compound  space group  system  method  remark  result
Mo(100)/monolayer h-BN contact  -  -  ML-r2SCAN+rVV10 with HSE06 band edges  this method failed a lab check  electron Schottky barrier 1.91 eV
orthorhombic SiO2  No. 20  lithium interstitial (Li_i)  ML-r2SCAN with HSE06 band edges  further charges may be stable  donor level (+1/0) above E_v 6.15 eV
amorphous SiO2/HfO2 gate stack with 75% Pm–25% Na oxide dipole layer  -  -  ML-r²SCAN  a learned potential made the glass; this method failed a lab check; the HfO2 is largely crystalline  ΔVt -0.908 V
bilayer ZrVS4  -  -  ML-r2SCAN+rVV10  this method failed a lab check  ideal work of separation 0.318 J/m^2
rhombohedral Fr2MnNb6Cl18 (francium manganese niobium chloride)  No. 148  -  ML-r2SCAN+U  -  electron effective mass 21.0 m0
tetragonal Fe6RbSi (iron rubidium silicide)  No. 123  -  ML-r²SCAN  -  predicted band gap 0.00 eV
YMnW2O8  P2  neutral O vacancy, O-rich  ML-r2SCAN+U  -  E_f 5.17 eV
rhombohedral Sc3Nb2C4 (scandium niobium carbide)  No. 166  (01-12)-oriented surface  ML-r²SCAN  -  surface energy γ 1.58 J/m^2
monoclinic AgMgGaTe3 (silver magnesium gallium telluride)  No. 8  -  ML-r²SCAN  -  enthalpy of formation -0.55 eV per atom
Ag3TaS4  P-4n2  (001) surface, from the bulk band edges  ML-r²SCAN  -  ionization potential (IP) 5.07 eV
hexagonal Ta2HfGeC2  No. 194  -  ML-r2SCAN, quasi-harmonic to first order  -  average linear CTE at 300 K (r2SCAN) 6.3 ×10⁻⁶ K⁻¹
tetragonal W3Sn2Zr5Ca4Sr6O30  No. 139  -  ML-HSE06  -  ε_∞ 4.55
I4/mmm WSi2(101)/R-3m CsICl2(11-20) contact  -  -  ML-r2SCAN+rVV10 with HSE06 band edges  this method failed a lab check  electron Schottky barrier 1.58 eV
trigonal Ba6As2N  No. 156  -  ML-r²SCAN  -  predicted band gap 0.00 eV
amorphous Nb58Ca12B30  -  -  ML-r²SCAN  a learned potential made the glass; the modulus is about 15% above a fully relaxed glass's  E 117 GPa
NbZn7  Fm-3m  -  ML-r²SCAN  -  Drude plasma energy ħΩ_p 5.04 eV
ZnNi4O5  Immm  (010) surface, from the bulk band edges  ML-HSE06  -  ionization potential (IP) 5.59 eV
TaV2–In2AsP(110) interface  -  -  ML-r²SCAN  -  interfacial energy -0.05 J/m^2
amorphous Y67Si33 oxide  -  -  ML-r2SCAN with HSE06's shift  a learned potential made the glass; this method failed a lab check  predicted Tauc gap 5.91 eV
bilayer Na3TeO3(OH)  -  -  ML-r2SCAN+rVV10  this method failed a lab check  ideal work of separation 0.332 J/m^2
Fm-3m NaI(100)/R-3m Bi2GeTe4(0001) heterointerface, lattice match 2  -  -  ML-r2SCAN+rVV10 with HSE06 band edges  -  valence band offset E_v(NaI) − E_v(Bi2GeTe4) -1.05 eV
AuAl2(111)/monolayer SnSe2 contact  -  -  ML-r2SCAN+rVV10 with HSE06 band edges  this method failed a lab check  electron Schottky barrier 0.07 eV
hexagonal Tb-Ni-Al compound TbNi2Al  No. 194  -  ML-r²SCAN  -  Drude plasma energy ħΩ_p 4.83 eV
orthorhombic Ca-Ag-Zn-Ga compound CaAg2ZnGa  No. 44  -  ML-r²SCAN  -  enthalpy of formation -0.24 eV per atom
rhombohedral InBe3Cd12NTe15  No. 160  -  ML-HSEsol  -  enthalpy of formation -0.46 eV per atom
a-TiO2 gate dielectric on Ga2AsSb  -  -  ML-r2SCAN with hybrid band edges  a learned potential made the glass; this method failed a lab check  conduction band offset E_c(TiO2) − E_c(Ga2AsSb) 0.97 eV
amorphous Ge0.6Ca0.4O1.6 on GaN  -  -  ML-r2SCAN with hybrid band edges  a learned potential made the glass; this method failed a lab check  conduction band offset E_c(Ge0.6Ca0.4O1.6) − E_c(GaN) 1.27 eV
Be3P2  Ia-3  C on P's site, in the growth that favours it most  ML-r2SCAN with HSE06 band edges  further charges may be stable  formation energy (E_F = E_g/2) 1.21 eV
AlGaP (62.5% Al)/AlP heterostructure, (110) orientation, at the in-plane lattice constant of Ge  -  -  ML-HSE06 + SOC  this method failed a lab check  valence band offset E_v(Al0.625Ga0.375P) − E_v(AlP) 0.23 eV
monoclinic CuMg2P2O8  No. 14  (001)-oriented surface  ML-r2SCAN+U+rVV10  -  surface energy γ 0.95 J/m^2
TbGeO3Cl  C2/m  -  ML-r²SCAN  -  electronic dielectric permittivity ε_el (r2SCAN meta-GGA) 3.45
tetragonal O3Au5  No. 123  gold–oxygen anti-site defect pair, charge: 0  ML-r²SCAN  -  defect formation energy E_form of a closely spaced antisite pair 2.35 eV